Surrogate-model predictions (not first-principles results).

We ran ML-r²SCAN on Zr3Ni2MnGa3 (No. 189) and found that its interband part of Im ε(ω) at a photon energy of 1 eV is 27.1.
We ran ML-r²SCAN on CrMnV2 (No. 71) and found that its interband part of Im ε(ω) at a photon energy of 1 eV is 27.9.
We ran ML-r²SCAN on Au2PdAl (No. 123) and found that its interband part of Im ε(ω) at a photon energy of 1 eV is 16.9.
When Sc5Fe9Si7Ge2Pd (No. 174) is calculated with ML-r²SCAN, the interband part of Im ε(ω) at a photon energy of 1 eV is 34.1.
We ran ML-r²SCAN on Sc2Ni2As (P4/mbm) and found that its interband part of Im ε(ω) at a photon energy of 1 eV is 31.3.
When Hf3Pt20B6 (No. 225) is calculated with ML-r²SCAN, the interband part of Im ε(ω) at a photon energy of 1 eV is 33.2.
When HfTiIrRu (No. 216) is calculated with ML-r²SCAN, the interband part of Im ε(ω) at a photon energy of 1 eV is 23.0.
We ran ML-r²SCAN on Mn6Cr4GaCoPd3Ru (No. 186) and found that its interband part of Im ε(ω) at a photon energy of 1 eV is 36.0.
We ran ML-r²SCAN on Ca6Ag3Ge5 (No. 8) and found that its interband part of Im ε(ω) at a photon energy of 1 eV is 15.7.
We ran ML-r²SCAN+rVV10 on Sc3Y2Se6 (R-3m) and found that its interband part of Im ε(ω) at a photon energy of 1 eV is 7.4.
We ran ML-r²SCAN on Zr2Nb2CN3 (No. 189) and found that its interband part of Im ε(ω) at a photon energy of 1 eV is 17.5.
When Sc8Si5P (No. 82) is calculated with ML-r²SCAN, the interband part of Im ε(ω) at a photon energy of 1 eV is 21.9.
When Y8Mg2In2Ga2Pd9 (No. 166) is calculated with ML-r²SCAN, the interband part of Im ε(ω) at a photon energy of 1 eV is 33.5.
When Zr3RuPt2Zn3 (No. 189) is calculated with ML-r²SCAN, the interband part of Im ε(ω) at a photon energy of 1 eV is 35.1.
When Au3Ni3Cu (No. 12) is calculated with ML-r²SCAN, the interband part of Im ε(ω) at a photon energy of 1 eV is 38.0.
We ran ML-r²SCAN on In2Rh (No. 225) and found that its interband part of Im ε(ω) at a photon energy of 1 eV is 16.1.
We ran ML-r²SCAN on YMg6Pt7Au2 (P-62m) and found that its interband part of Im ε(ω) at a photon energy of 1 eV is 40.6.
When Sr3Rh6S2 (No. 15) is calculated with ML-r²SCAN, the interband part of Im ε(ω) at a photon energy of 1 eV is 34.6.
We ran ML-r²SCAN on Sr2Ni2Sn (Cmmm) and found that its interband part of Im ε(ω) at a photon energy of 1 eV is 21.4.
When ZrTaN2 (No. 194) is calculated with ML-r²SCAN, the interband part of Im ε(ω) at a photon energy of 1 eV is 9.4.
We ran ML-r²SCAN on Mg4Cu2Zn3 (No. 164) and found that its interband part of Im ε(ω) at a photon energy of 1 eV is 32.9.
We ran ML-r²SCAN on Y5Ru2Bi (No. 140) and found that its interband part of Im ε(ω) at a photon energy of 1 eV is 32.0.
When Mg3Mo3Rh26 (No. 139) is calculated with ML-r²SCAN, the interband part of Im ε(ω) at a photon energy of 1 eV is 84.
When AlSbTe4Ru4Au12 (I-43m) is calculated with ML-r²SCAN, the interband part of Im ε(ω) at a photon energy of 1 eV is 32.2.